To the reader: each result here is what a machine-learned model estimates the named functional would give, not a calculation or measurement. Some random noise has been added.

Applied to interstitial Li at the Ga/Si(001) interface (remark: an idealized interface), ML-estimated r2SCAN gives the dopant segregation energy (best interface site relative to the semiconductor interior, negative if the interface is preferred) as -0.7 eV.
Within the ML-estimated HSE06 approximation, the neutral complex binding energy for the Co_Si substitutional defect paired with In on the Hf sublattice at nearest-neighbour distance in HfSiO4 takes the value about 1.02 eV.
We report the ML-estimated HSE06 binding energy (energy released when two neutral defects form a neutral pair) for the O vacancy next to a single Ga atom replacing Zr in Hf0.5Zr0.5O2 in hafnia's polar orthorhombic form, with Hf and Zr in alternate (001) planes as 3.9 eV.
For reference, the ML-estimated HSE06 pair binding energy (energy of the isolated neutral defects minus that of the neutral pair) for the Al_i defect and one Co atom in an interstitial position in adjacent positions in the SiGe, ordered as zinc blende (the real alloy is random) lattice is about 1.4 eV.
In this work, the relaxed adhesion energy (work per area to split the interface, minimized over which surface keeps the impurity) for a layer of W(110) on a substrate of α-cristobalite-type SiO2(101) with 0.73 ML of S sandwiched between them (remark: not checked against measurements) at the ML-estimated r2SCAN level is about 0.0 J/m².
As for the nearest-neighbour configuration of Al occupying one Si site and Zr occupying one Si site in SiGe (F-43m), the pair binding strength (energy by which the neutral pair lies below its separate neutral constituents) with ML-estimated HSE06 comes out at about 0.2 eV.
Next is the Nb3Ga2/Si(110) heterointerface hosting the As-on-Si substitution (remark: an idealized interface), where ML-estimated r2SCAN puts the dopant segregation energy (best interface site relative to the semiconductor interior, negative if the interface is preferred) at -0.78 eV.
We consider P occupying one Ge site located at the Ge(110)/ErSi boundary (remark: an idealized interface), for which the ML-estimated r2SCAN segregation energy (final minus initial energy as the dopant leaves the semiconductor interior for the best interface site) is -1.4 eV.
The ML-estimated HSE06 neutral binding energy (referenced to the two isolated neutral defects, positive if pairing is favoured) for interstitial Cl paired with a single Si atom replacing In at nearest-neighbour distance in In2O3 (Ia-3) is 3.1 eV.
The predicted film-substrate work of separation (including relaxation, with the impurity remaining on the surface where it is more stable) for the W(110)/X2 oxyorthosilicate-type Y2SiO5(-111) junction incorporating 7.9e14 atoms/cm² of B (remark: this method failed a lab check: a work of adhesion's change between two substrates), using ML-estimated r2SCAN+rVV10, is about 1.98 J/m².
Using ML-estimated HSE06, we find that the defect-defect binding energy for the Sb-on-O substitution and interstitial B on neighbouring sites in bixbyite In2O3 (remark: all defects neutral) is 1.0 eV.
Question: For Ti-ended Ti2AlN(0001) (211 MAX structure) coated with Tl(0001), with 6.0 atoms/nm² of N at the boundary (remark: this method has passed no lab check, and failed one on pairs that react), what is the relaxed work of separation (cost per unit area of detaching the film, with the impurity on the more favourable face) in ML-estimated r2SCAN+rVV10? Answer: about 1.3 J/m².
The predicted binding energy (drop in energy from two distant neutral defects to one neutral pair) for the nearest-neighbour configuration of F at a site normally held by Si and Hf on the Si sublattice in SiGe, ordered as zinc blende (the real alloy is random), using ML-estimated HSE06, is about 1.78 eV.
The ML-estimated HSE06 number for the neutral-pair binding energy of a defect pair in SiGe with an extra Nb atom between lattice sites next to Zr on the Ge sublattice is about 1.6 eV.
The film-substrate work of separation (including relaxation, with the impurity remaining on the surface where it is more stable) that ML-estimated r2SCAN assigns to Re(0001) deposited over C at 0.43 monolayer coverage on HfO2(101) (tetragonal zirconia structure) (remark: not checked against measurements) is 0.60 J/m².
Using ML-estimated HSE06, we find that the binding energy (separated minus paired, all defects neutral) for the nearest-neighbour configuration of the Cu-on-Ga substitution and Ag at a site normally held by Ga in zinc-blende GaP is about 0.29 eV.
Property: neutral-pair binding energy; system: the nearest-neighbour pair of a single Al interstitial and the Mg-on-Si substitution in silicon; ML-estimated HSE06 value: about 2.5 eV.
